Estimates from a network trained on simulations for materials that may not exist (not first-principles results)

With ML-r²SCAN, we obtain for La2Pt2O7 (No. 227) (absolute temperature 300 K) an isotopically pure lattice thermal conductivity of 12 W/(m K).
Calculations on CaSr(CO3)2 (C2) with ML-r2SCAN+rVV10 yield a mean lattice thermal conductivity with one isotope of each element at 300 K by the Boltzmann equation in r2SCAN of 1.9 W/(m K).
Calculations on Si2Sn3Hg3As8 (No. 4) (temperature: 300) with ML-r²SCAN yield a mean lattice thermal conductivity with one isotope of each element at 300 K by the Boltzmann equation in r2SCAN of 0.8 W/(m K).
With ML-r2SCAN+U, we obtain for CuFe2O4 (No. 74) (absolute temperature 300 K) an isotopically pure lattice thermal conductivity of 17 W/(m K).
With ML-r2SCAN+rVV10, we obtain for Hf3Sn3Se2S8 (P-1) (at 300 K) an isotopically pure lattice thermal conductivity of 1.3 W/(m K).
Calculations on TmNiSb (No. 216) (absolute temperature 300 K) with ML-r²SCAN yield an isotopically pure lattice thermal conductivity of 11 W/(m K).
Calculations on CuScGeTe4 (No. 82) (absolute temperature 300 K) with ML-r2SCAN+rVV10 yield an isotopically pure lattice thermal conductivity of 1.8 W/(m K).
Calculations on Rb2Sn(IO3)6 (No. 148) (absolute temperature 300 K) with ML-r²SCAN yield an isotopically pure lattice thermal conductivity of 1.2 W/(m K).
Calculations on ordered Sn0.25Ge0.5Si0.25 (No. 122) (temperature: 300) with ML-r²SCAN yield a mean lattice thermal conductivity with one isotope of each element at 300 K by the Boltzmann equation in r2SCAN of 35 W/(m K).
Calculations on Sr11GeV24O72 (No. 6) with ML-r²SCAN yield a mean lattice thermal conductivity with one isotope of each element at 300 K by the Boltzmann equation in r2SCAN of 1.4 W/(m K).
Calculations on SrMgCdS3 (No. 63) (absolute temperature 300 K) with ML-r²SCAN yield an isotopically pure lattice thermal conductivity of 1.3 W/(m K).
Calculations on RhPO4 (No. 13) (absolute temperature 300 K) with ML-r²SCAN yield an isotopically pure lattice thermal conductivity of 19 W/(m K).
With ML-r²SCAN, we obtain for ScGeMoO6 (No. 102) (temperature: 300) a mean lattice thermal conductivity with one isotope of each element at 300 K by the Boltzmann equation in r2SCAN of 12 W/(m K).
Calculations on ordered Si0.5Ge0.5Te3 (No. 76) with ML-r2SCAN+rVV10 yield a mean lattice thermal conductivity with one isotope of each element at 300 K by the Boltzmann equation in r2SCAN of 0.8 W/(m K).
Calculations on SrIr2P2 (No. 154) (temperature: 300) with ML-r2SCAN+rVV10 yield a mean lattice thermal conductivity with one isotope of each element at 300 K by the Boltzmann equation in r2SCAN of 7 W/(m K).
With ML-r2SCAN+U, we obtain for Ba2FeP2O6 (No. 12) (absolute temperature 300 K) an isotopically pure lattice thermal conductivity of 1.9 W/(m K).
Calculations on CdGa2TiN4 (Imm2) (at 300 K) with ML-r²SCAN yield an isotopically pure lattice thermal conductivity of 37 W/(m K).
Calculations on MnVBr4 (No. 14) (absolute temperature 300 K) with ML-r2SCAN+U yield an isotopically pure lattice thermal conductivity of 2.4 W/(m K).
Calculations on Ca2ZnSe2S (No. 87) (absolute temperature 300 K) with ML-r²SCAN yield an isotopically pure lattice thermal conductivity of 1.6 W/(m K).
With ML-r²SCAN, we obtain for Tb2ZrO5 (No. 62) a mean lattice thermal conductivity with one isotope of each element at 300 K by the Boltzmann equation in r2SCAN of 6 W/(m K).
With ML-r²SCAN, we obtain for Sc2CrN4 (No. 227) (temperature: 300) a mean lattice thermal conductivity with one isotope of each element at 300 K by the Boltzmann equation in r2SCAN of 17 W/(m K).
Calculations on Cu5Ge3O11 (No. 2) with ML-r²SCAN yield a mean lattice thermal conductivity with one isotope of each element at 300 K by the Boltzmann equation in r2SCAN of 6 W/(m K).
Calculations on Cr3OF5 (C2/m) (at 300 K) with ML-r2SCAN+U yield an isotopically pure lattice thermal conductivity of 8 W/(m K).
Calculations on Ca2ScTaO6 (P-1) with ML-r²SCAN yield a mean lattice thermal conductivity with one isotope of each element at 300 K by the Boltzmann equation in r2SCAN of 5 W/(m K).
With ML-r2SCAN+rVV10, we obtain for ZrNCl (No. 166) (absolute temperature 300 K) an isotopically pure lattice thermal conductivity of 15 W/(m K).
With ML-r²SCAN, we obtain for Cu2CdSiSe2S2 (C2) (at 300 K) an isotopically pure lattice thermal conductivity of 3 W/(m K).
Calculations on BiMgGaS4 (Imma) (at 300 K) with ML-r²SCAN yield an isotopically pure lattice thermal conductivity of 3 W/(m K).
Calculations on ordered Hg0.4Zn0.6Te (No. 5) (absolute temperature 300 K) with ML-r2SCAN+rVV10 yield an isotopically pure lattice thermal conductivity of 1.2 W/(m K).
Calculations on YBi3O6 (No. 229) (temperature: 300) with ML-r²SCAN yield a mean lattice thermal conductivity with one isotope of each element at 300 K by the Boltzmann equation in r2SCAN of 2.3 W/(m K).
Calculations on Li2ZrS3 (No. 12) with ML-r²SCAN yield a mean lattice thermal conductivity with one isotope of each element at 300 K by the Boltzmann equation in r2SCAN of 2.0 W/(m K).
Calculations on Mg26ZnS27 (F-43m) (at 300 K) with ML-r²SCAN yield an isotopically pure lattice thermal conductivity of 18 W/(m K).
Calculations on ordered CuIn0.5Al0.5S2 (No. 6) (absolute temperature 300 K) with ML-r²SCAN yield an isotopically pure lattice thermal conductivity of 4 W/(m K).